# Values estimated by a neural network for materials that may not exist

ML-DFT-r2SCAN gives the (10-10) facet of Y2CSe (space group #194) an energy of fluorine adsorption with the regularized-restored SCAN (r²SCAN) functional of -2.03 eV.
an ML model of the study of adsorption in HSE06 (starting from r²SCAN's structures) predicts that the (010) surface of NaNi2CoO4 (space group Cmmm) has a HSE06-calculated hydrogen adsorption energy ΔE_H of -0.26 eV.
an ML model of the study of adsorption in HSE06+D4 (starting from r²SCAN's structures) predicts that the (100) surface of Mg2SeAu3 (space group C2221) has an adsorption energy of hydrogen from HSE06 with the D4 dispersion correction of 0.14 eV.
ML-RPBE predicts that the (20-1) facet of AcAs2 (space group #15) has an E_ads(H) from RPBE of 0.17 eV.